Estimated by a model fitted to DFT

Fd-3m LaRh2(110) on R-3m RbLaSe2(10-14) by ML-r2SCAN+rVV10 (remark: this method failed a lab check: work of separation) -> work of separation 1.2 J/m²
cubic YPt3(100)/cubic Ca3SnO(110) by ML-r2SCAN+rVV10 (remark: this method failed a lab check: work of separation) -> work of separation 2.3 J/m²
cubic ZnSe(110)/tetragonal PbClF(001) by ML-r2SCAN+rVV10 -> work of separation 0.2 J/m²
tetragonal Nb5Se4(110)/tetragonal MoSi2(001) by ML-r2SCAN+rVV10 -> work of separation 1.6 J/m²
cubic CoAl(111)/orthorhombic CrB(010) by ML-r2SCAN+rVV10 -> work of separation 4.7 J/m²
P42/mnm IrO2(110) on Cmcm CaTi2O4(001) by ML-r2SCAN+rVV10 -> work of separation 2.7 J/m²
P3221 SiO2(10-10) on P-3m1 BaMg2Sb2(0001) by ML-r2SCAN+rVV10 -> work of separation 2 J/m²
tetragonal TiAl3(001)/tetragonal CuInS2(101) by ML-r2SCAN+rVV10 (remark: this method failed a lab check: work of separation) -> work of separation 2.2 J/m²
α-Ti3SiC2(0001)/α-Ti3AlC2(0001) by ML-r2SCAN+rVV10 -> work of separation 5.9 J/m²
rhombohedral RbHoO2(10-14)/trigonal Ho2O2Se(0001) by ML-r2SCAN+rVV10 -> work of separation 0.9 J/m²
Pnma IrSi(101) on R-3m LaCuO2(11-20) by ML-r2SCAN+rVV10 (remark: this method failed a lab check: work of separation) -> work of separation 1.4 J/m²
cubic TiN(100)/orthorhombic Rb2PtS2(011) by ML-r2SCAN+rVV10 (remark: this method failed a lab check: work of separation) -> work of separation 0.5 J/m²
cubic LaRu2(110)/orthorhombic Gd3NbO7(100) by ML-r2SCAN+rVV10 (remark: this method failed a lab check: work of separation) -> work of separation 2.3 J/m²
Pbcn Mo2C(101) on Pm-3m SmRh(100) by ML-r2SCAN+rVV10 -> work of separation 4.4 J/m²
Fm-3m LaTe(100) on P4/nmm BiOBr(001) by ML-r2SCAN+rVV10 (remark: this method failed a lab check: work of separation) -> work of separation 0.5 J/m²
Rh(111) bonded to PbWO4(001) by ML-r2SCAN+rVV10 (remark: this method failed a lab check: a work of adhesion's change between two substrates) -> work of separation 1 J/m²
Pnma ZrGe(110) on P63/mcm Zr5Ge3(10-10) by ML-r2SCAN+rVV10 -> work of separation 3.8 J/m²
tetragonal ThOSe(001)/cubic BaO(100) by ML-r2SCAN+rVV10 -> work of separation 0.4 J/m²
cubic PbTiO3(100)/cubic PtP2(100) by ML-r2SCAN+rVV10 -> work of separation 1.3 J/m²
C15 LuIr2(111)/trigonal Te(10-10) by ML-r2SCAN+rVV10 (remark: this method failed a lab check: work of separation) -> work of separation 2.6 J/m²
rhombohedral NiS(11-20)/orthorhombic CaTi2O4(021) by ML-r2SCAN+rVV10 -> work of separation 3.3 J/m²
tetragonal Pd4Se(001)/orthorhombic Ca3VN3(100) by ML-r2SCAN+rVV10 (remark: this method failed a lab check: work of separation) -> work of separation 2 J/m²
tetragonal MoO2(101)/WC-type ZrTe(10-11) by ML-r2SCAN+rVV10 -> work of separation 3.3 J/m²
cubic La(100)/hcp Er(10-10) by ML-r2SCAN+rVV10 -> work of separation 1.9 J/m²